| Crystal | Space group | Functional | Refractive index along the c axis at 589 nm |
|---|---|---|---|
| trigonal PaPAt4F4 | P321, No. 150 | ML-r2SCAN+rVV10 shifted to the HSE06 gap | 2.73 |
| rhombohedral AgRhSe2 | R-3m, No. 166 | ML-r2SCAN+rVV10 shifted to the HSE06 gap | 4.37 |
| triclinic Sr3Mg2PtC3O13 | P-1, No. 2 | ML-r2SCAN shifted to the HSE06 gap | 1.77 |
| monoclinic Sr3SnO2F6 | C2/c, No. 15 | ML-r2SCAN+rVV10 shifted to the HSE06 gap | 1.59 |
| scheelite LiYF4 | - | ML-r2SCAN shifted to the HSE06 gap | 1.48 |
| EuYbH2I2 | P4mm | ML-r2SCAN shifted to the HSE06 gap with spin–orbit coupling | 2.30 |
| monoclinic RbCs2PS10 | Pc, No. 7 | ML-r2SCAN shifted to the HSE06 gap | 2.13 |
| tetragonal Na2CaCeF8 | I-4m2, No. 119 | ML-r2SCAN shifted to the HSE06 gap | 1.58 |
| orthorhombic Ag2Te3O8 | P2_12_12_1, No. 19 | ML-r2SCAN shifted to the HSE06 gap | 2.22 |
| orthorhombic ordered K2ZnSn0.5Ge0.5 | Amm2, No. 38 | ML-r2SCAN shifted to the HSE06 gap | 4.67 |
| trigonal Cs3Tm2Br6Cl3 | P-3m1, No. 164 | ML-r2SCAN+rVV10 shifted to the HSE06 gap | 1.80 |
| rhombohedral K6HgF8 | R-3, No. 148 | ML-r2SCAN shifted to the HSE06 gap | 1.46 |